Surrogate-model predictions

nickel nitride (0001) on Bi4Te3(10-14) | ML-r2SCAN+rVV10 (remark: this method failed a lab check: work of separation) | work of separation W_sep 2.35 J/m2
chromium aluminum carbide (10-10) on copper indium diselenide (101) | ML-r2SCAN+rVV10 (remark: this method failed a lab check: work of separation) | work of separation W_sep 1.29 J/m2
Pmmn Ag3Sn(021) on Im-3m Mo(110) | ML-r2SCAN+rVV10 | work of separation W_sep 2.99 J/m2
tin dioxide (100) on NaInS2(10-14) | ML-r2SCAN+rVV10 | work of separation W_sep 0.45 J/m2